Estimated by a model fitted to DFT

Ru(0001) on SiO2(110) (rutile structure)
functional: ML-predicted r²SCAN+rVV10
remark: this method failed a lab check: a work of adhesion's change between two substrates
work of separation (WoS): 1.18 J m⁻²